Surrogate-model predictions

With ML-r2SCAN+rVV10, we obtain for a R-3m PdCoO2(01-15)/Fm-3m Al(111) junction a work of separation of 3.95 J/m2.
Calculations on the Na(110)–YAlO3(100) (orthorhombic perovskite structure) interface with ML-r2SCAN+rVV10 (remark: this method failed a lab check: a work of adhesion's change between two substrates) yield a work of separation of 0.71 J/m2.
Calculations on the Ir(001)–YB6(111) (calcium hexaboride structure) interface with ML-r2SCAN+rVV10 (remark: this method has passed no lab check, and failed one on pairs that react) yield a work of separation of 3.86 J/m2.
Calculations on a Fd-3m NdMg2(100)/Im-3m Na(100) junction with ML-r2SCAN+rVV10 yield a work of separation of 0.91 J/m2.
Calculations on a Pm-3m FeNi3(100)/P6_3/mmc Er(0001) junction with ML-r2SCAN+rVV10 yield a work of separation of 4.03 J/m2.
With ML-r2SCAN+rVV10, we obtain for Cmcm TaB(010) on P63/mmc Zn(0001) a work of separation of 3.61 J/m2.
With ML-r2SCAN+rVV10, we obtain for a Fm-3m Al(111)/Fm-3m TaN(100) junction a work of separation of 1.87 J/m2.
With ML-r2SCAN+rVV10, we obtain for a Fm-3m PbTe(100)/Ia-3 Lu2O3(100) junction a work of separation of 0.67 J/m2.
Calculations on a Fm-3m HfC(100)/I4/mmm MoSi2(110) junction with ML-r2SCAN+rVV10 yield a work of separation of 2.64 J/m2.
Calculations on a Fd-3m Bi2Ru2O7(110)/Pm-3m FeRh(110) junction with ML-r2SCAN+rVV10 yield a work of separation of 3.01 J/m2.
Calculations on a Fm-3m Co(111)/P6_3/mmc Pt2Si3(0001) junction with ML-r2SCAN+rVV10 yield a work of separation of 3.58 J/m2.
With ML-r2SCAN+rVV10, we obtain for C2/m Ni3Sn4(100) on P-4m2 AlInP2(001) [zincblende (100)] (remark: this method failed a lab check: work of separation) a work of separation of 2.07 J/m2.
With ML-r2SCAN+rVV10, we obtain for a P6_3/mcm Hf5Ge3(0001)/P-3m1 SrMg2Sb2(0001) junction (remark: this method failed a lab check: work of separation) a work of separation of 2.26 J/m2.
With ML-r2SCAN+rVV10, we obtain for P6422 TaSi2(10-11) on Fm-3m La(100) a work of separation of 3 J/m2.
With ML-r2SCAN+rVV10, we obtain for a Fm-3m LaTe(100)/I4/mmm In(001) junction a work of separation of 1.27 J/m2.
With ML-r2SCAN+rVV10, we obtain for a Pnnm Pd2B(010)/Pm-3m Ni3Si(100) junction a work of separation of 3.87 J/m2.